Surrogate-model predictions

Compound, Method, Remark, Result
Hf (0001) [P6₃/mmc]/YOF (0001) [R-3m] stack, ML-r2SCAN+rVV10, this method failed a lab check: work of separation, separation work 0.8 J m⁻²
CaZn₂As₂ (0001) [P-3m1]/CaZn₂P₂ (0001) [P-3m1] stack, ML-r2SCAN+rVV10, -, separation work 1.5 J m⁻²
V₃Sb (110) [Pm-3n]/Li₂ZrF₆ (10-10) [P-31m] stack, ML-r2SCAN+rVV10, this method failed a lab check: work of separation, separation work 0.9 J m⁻²
Pmmn Cu3Sn(001) on Fm-3m TbTe(100), ML-r2SCAN+rVV10, -, separation work 1.1 J m⁻²
Ir (111) in contact with B-ended aluminium diboride-structured YB₂ (0001), ML-r2SCAN+rVV10, "this method has passed no lab check, and failed one on pairs that react", ideal work of separation (W_sep) 5.5 J m⁻²
P63/mmc Hf(0001) on Fm-3m Al(100), ML-r2SCAN+rVV10, -, separation work 3.7 J m⁻²
P21/c NdSe2(100) on P4/nmm AgLaOS(001), ML-r2SCAN+rVV10, -, separation work 1.1 J m⁻²
P63/mmc Os(10-10) on Fd-3m YRh2(100), ML-r2SCAN+rVV10, -, separation work 4.2 J m⁻²
CuNbO₃ (110) [C2/m]/TlSbTe₂ (10-14) [R-3m] stack, ML-r2SCAN+rVV10, -, separation work 0.6 J m⁻²
Fm-3m Al(111) on Pnma TiSi(001), ML-r2SCAN+rVV10, -, separation work 2.4 J m⁻²
LaCd (111) [Pm-3m]/Li₃P (0001) [P6₃/mmc] stack, ML-r2SCAN+rVV10, this method failed a lab check: work of separation, separation work 1.1 J m⁻²
Mo (110) in contact with Zr-ended orthorhombic perovskite-structured SrZrO₃ (101), ML-r2SCAN+rVV10, this method failed a lab check: a work of adhesion's change between two substrates, ideal work of separation (W_sep) 1.7 J m⁻²
Zn (0001) in contact with fluorite-structured NiSi₂ (110), ML-r2SCAN+rVV10, "this method has passed no lab check, and failed one on pairs that react", ideal work of separation (W_sep) 1.7 J m⁻²
I4/mmm Ba2ZrO4(001) on F-43m CdTe(100), ML-r2SCAN+rVV10, -, separation work 0.6 J m⁻²
P63/mmc Zn(0001) on P63/mcm Sc5Si3(0001), ML-r2SCAN+rVV10, -, separation work 2.3 J m⁻²
Pm-3m YbHg(110) on Fd-3m ZrMo2(110), ML-r2SCAN+rVV10, -, separation work 2.8 J m⁻²